Machine-learning estimates, not calculations

Crystal  Space group  System  Method  Result
monoclinic HfO2  -  Mo on Hf's site next to Se on O's site  surrogate HSE06  fixed-charge binding energy for Mo_Hf(-1) + Se_O(0) → Mo_Hf–Se_O(-1) 0.84 eV
β-Ga2O3  -  complex of a Sc_Ga substitution and Se at an O site  ML-estimated HSE06  binding energy associated with Sc_Ga(0) + Se_O(+2) → Sc_Ga–Se_O(+2) -0.04 eV
zinc-blende GaP  -  Se_P-H_i complex  estimated HSE06  stabilization energy of the pair in Se_P(+1) + H_i(+1) → Se_P–H_i(+2) -0.46 eV
diamond cubic Si  Fd-3m  interstitial K next to interstitial O  ML-HSE06  binding energy of the +1 complex 0.38 eV
bixbyite In2O3  -  substitutional Cu on the In site paired with the Ti_In substitutional defect at nearest-neighbour distance  estimated HSE06  pair binding energy for a Fermi level at mid-gap 0.57 eV
sapphire (Al2O3)  -  Hf on Al's site next to Lu on Al's site  ML-predicted HSE06  binding energy of the -1 complex 0.95 eV
α-quartz SiO2  -  Ge on Si's site next to interstitial Fe  estimated HSE06  energy released by the reaction Ge_Si(0) + Fe_i(+2) → Ge_Si–Fe_i(+2) 0.11 eV
InGaZnO4  P2/m  interstitial Fe atom and substitutional Si on the O site side by side, an ordered alloy  ML-predicted HSE06  complex binding energy, Si_O(-2) + Fe_i(+1) → Si_O–Fe_i(-1) 1.58 eV
zinc-blende SiGe  -  complex of a Na interstitial and an O interstitial, an ordered alloy  ML-predicted HSE06  pair binding energy (Na_i(+1) + O_i(0) → Na_i–O_i(+1)) 0.33 eV
zinc-blende GaAs  F-43m  Sn in place of one Ga atom beside a Sb_Ga substitution  ML-predicted HSE06  binding energy (positive if they attract) (between neutral defects) -0.35 eV
HfZrO4  Pc  Y on Hf's site next to Zn on Hf's site, an ordered alloy  ML-estimated HSE06  binding energy (positive if they attract) (Y_Hf(-1) + Zn_Hf(-2) → Y_Hf–Zn_Hf(-3)) -0.2 eV
bulk hexagonal BN  -  single F interstitial with C at a site normally held by N as its nearest neighbour  ML-estimated HSE06  E_B (neutral) 2.72 eV
germanium  -  complex of B on the Ge sublattice and Pt at a site normally held by Ge at nearest-neighbour separation  ML-predicted HSE06  binding energy for E_F pinned at the valence band's top 0.2 eV
4H-SiC  -  B_C-Na_i complex  ML-estimated HSE06  binding energy evaluated at mid-gap 0.85 eV
zinc-blende ZnS  F-43m  Mg on Zn's site next to Nb on Zn's site  ML-predicted HSE06  fixed-charge binding energy for Mg_Zn(0) + Nb_Zn(+1) → Mg_Zn–Nb_Zn(+1) 0.09 eV
wurtzite GaN  -  Ga vacancy next to an extra, interstitial K atom  ML-estimated HSE06  pair binding energy for a Fermi level at the conduction band's bottom 3.15 eV